Machine-learning estimates for materials that may not exist

compound, symmetry, case, functional, remark, result
Y3FeS6, Cmc21, -, ML-r2SCAN, -, hole mass 2.03 m_e
Ba2PdPtO8, I41/a, Pm on Ba's site, ML-HSE06, further charges may be stable; 4f levels left out, transition level above valence band (+1/0) 1.50 eV
"tetragonal Ta5Si3 (211)/tetragonal Ca4As2O (001), lattice match 2", -, -, ML-r2SCAN+rVV10, this method failed a lab check, work of separation 1.56 J/m²
Cs2TiAs2, Ibam, -, ML-r2SCAN+rVV10, without LO-TO splitting, highest zone-center phonon frequency 337 cm-1
solid solution of technetium in platinum at a temperature of 500 K, -, -, ML-r2SCAN, -, free energy of segregation to grain boundaries 0.01 eV
SrLaAuGe, F-43m, -, ML-r2SCAN, -, estimated band gap 0.09 eV
Zr2AgAu4In, P21/c, -, ML-r2SCAN, -, estimated band gap 0.00 eV
In contact to diamond (110), -, -, ML-r2SCAN with HSE06 band edges, this method failed a lab check, electron barrier 4.09 eV
"monoclinic MoTe2 (001) on hexagonal AlN (10-10), lattice match 2", -, -, ML-r2SCAN+rVV10 with HSE06 band edges, this method failed a lab check, electron barrier 3.64 eV
(112) SrIr2In5 surface, Immm, -, ML-RPBE, -, adsorption energy of CO by RPBE -1.85 eV
Fm-3m LaH2(110) on P-4m2 HgCdTe2(001) [zincblende (100)], -, -, ML-r2SCAN+rVV10 with HSE06 band edges, this method failed a lab check, electron barrier -0.44 eV
(110) Ca11InP9 surface, Iba2, -, ML-r2SCAN, -, ionization energy 3.65 eV